Surrogate-model predictions

diamond cubic Si, nearest-neighbour configuration of the Se-on-Si substitution and Hf occupying one Si site / ML-predicted HSE06 / charge-conserving binding energy for Hf_Si(0) + Se_Si(+1) → Hf_Si–Se_Si(+1) 0.66 eV
4H-SiC, complex of F substituting for C and Ga substituting for C / ML-estimated HSE06 / binding energy, neutral complex from neutral partners 3.31 eV
monoclinic HfO2, complex of a Cd atom occupying a Hf site and Lu substituting for Hf / surrogate HSE06 / complex binding energy with E_F at the host's own trapped hole's level 0.61 eV
β-Ga2O3, nearest-neighbor pair of zinc substituting for gallium and carbon on the gallium site / surrogate HSE06 / binding energy (attraction positive) for C_Ga(+1) + Zn_Ga(-1) → C_Ga–Zn_Ga(0) 0.74 eV
rutile GeO2 [P42/mnm], F_O-Cu_i complex / ML-HSE06 / binding energy (positive if they attract) (between neutral defects) 0.55 eV
beta-Si3N4 [P63/m], nearest-neighbour configuration of B at a site normally held by Si and Be substituting for Si / ML-estimated HSE06 / binding energy (positive if they attract) (between neutral defects) 0.95 eV
monoclinic ZrO2, substitutional Re on the Zr sublattice beside Cl substituting for O / ML-HSE06 / binding energy when E_F lies at the conduction band's bottom 1.18 eV
zinc-blende InP [F-43m], Cl_P-Si_In complex / surrogate HSE06 / binding energy (positive if they attract) (Cl_P(0) + Si_In(+1) → Cl_P–Si_In(+1)) 0.33 eV
cubic diamond (C), Sn on the C site next to a K atom at an interstitial site / ML-estimated HSE06 / binding energy of the pair in charge state +1 -0.07 eV
sinoite (Si₂N₂O), vanadium interstitial adjacent to the H interstitial / estimated DFT-HSE06 / binding energy (positive if they attract) (H_i(+1) + vanadium_i(+1) → H_i–vanadium_i(+2)) -0.03 eV
α-Al2O3, Na on Al's site next to Sn on Al's site / ML-HSE06 / pair binding energy for a Fermi level at the valence band's top -0.22 eV
molybdenite (MoS2) [P63/mmc], nearest-neighbor pair of a copper interstitial and arsenic on the sulfur site / surrogate HSE06 / fixed-charge binding energy (q = 0) 0.75 eV
rutile SnO2 [P42/mnm], P-on-Sn substitution directly beside the C_i defect / ML-estimated HSE06 / binding energy associated with P_Sn(+1) + C_i(0) → P_Sn–C_i(+1) 1.72 eV
zinc-blende GaAs, Hf_Ga substitutional defect in the first coordination shell of Hf at a site normally held by Ga / surrogate HSE06 / binding energy (positive if they attract) (Hf_Ga(+1) + Hf_Ga(+1) + 2 e⁻ → Hf_Ga–Hf_Ga(0)) -0.12 eV
alpha-quartz SiO2 [P3221], Ge in place of one Si atom paired with interstitial Li / ML-estimated HSE06 / neutral-state association energy 1.8 eV
α-GaN, C_Ga-Hf_Ga pair / ML-predicted HSE06 / stabilization energy of the pair in C_Ga(+1) + Hf_Ga(+1) + 2 e⁻ → C_Ga–Hf_Ga(0) 0.73 eV
bixbyite In2O3, 1NN complex of Ni at an interstitial site with an extra O atom between lattice sites / ML-estimated HSE06 / binding energy (positive if they attract) (Ni_i(0) + O_i(0) → Ni_i–O_i(0)) 1.63 eV
rock-salt MgO, one Be atom in place of a host Mg atom in the first coordination shell of substitutional Nb on the Mg site / ML-predicted HSE06 / reaction energy gain for Be_Mg(0) + Nb_Mg(+3) → Be_Mg–Nb_Mg(+3) 0.55 eV
germanium, Sn occupying one Ge site with substitutional Si on the Ge site as its nearest neighbour / ML-predicted HSE06 / binding energy in the neutral charge state 0.01 eV
wurtzite AlN [P63mc], substitutional P on the N site and the C_N substitutional defect on neighbouring sites / ML-estimated HSE06 / equilibrium binding energy at the conduction band's bottom 0.07 eV
zinc-blende GaP, Na on Ga's site next to interstitial Ni / ML-HSE06 / binding energy of the neutral pair 1.92 eV
fluorite CaF2, substitutional Ga on the Ca site with one Sn atom in place of a host Ca atom as its nearest neighbour / surrogate HSE06 / pair binding energy (Ga_Ca(-1) + Sn_Ca(0) → Ga_Ca–Sn_Ca(-1)) 0.78 eV